Approximate values: calculated results with some random noise added.

The table lists the approximate r2SCAN+rVV10 with HSE06 band edges Schottky barrier to the valence band for tetragonal Ti5Se4(110) deposited on cubic CdS(110) (remark: this method failed a lab check: a barrier's change between two metals on one substrate) as about 2.2 eV.
The approximate r2SCAN with HSE06 band edges value of the Schottky barrier to the valence band for PdSn4 on β-Ga2O3(001) (remark: this method failed its lab check) is 3.20 eV.
The Schottky barrier to the valence band for VSi2 on 3C-SiC(110) (remark: this method failed its lab check), according to approximate r2SCAN with HSE06 band edges, is about 1.8 eV.
Applied to tetragonal NbAs(001) deposited on spinel MgSc2S4(100) (remark: this method failed a lab check: a barrier's change between two metals on one substrate), approximate r2SCAN+rVV10 with HSE06 band edges gives the Schottky barrier to the valence band as about 1.8 eV.
Property: Schottky barrier to the valence band; system: orthorhombic Mo2C(010) deposited on orthorhombic BaSi2O5(100) (remark: this method failed a lab check: a barrier's change between two metals on one substrate); approximate r2SCAN+rVV10 with HSE06 band edges value: about 4.5 eV.
The approximate r2SCAN with HSE06 band edges prediction for the Schottky barrier to the valence band of Ga on CdSe(10-10) (remark: this method failed a lab check: a barrier's change between two contacts on one III–V crystal; this method failed a lab check: a barrier's change between two nitrides or other such compounds on Si or Ge) is 1.7 eV.
Evaluating the valence band discontinuity (barrier for holes from WS2 into Ge0.6Zr0.4O2) for an a-Ge0.6Zr0.4O2/single-layer WS2 gate stack (remark: a learned potential made the glass; this method failed its lab check) with approximate r2SCAN with hybrid band edges gives about 3.52 eV.
Our approximate r2SCAN+rVV10 with HSE06 band edges estimate of the Schottky barrier to the valence band for rhombohedral PdCoO2(0001) deposited on orthorhombic Cs2P3(001) (remark: this method failed a lab check: a barrier's change between two metals on one substrate) is about -0.11 eV.
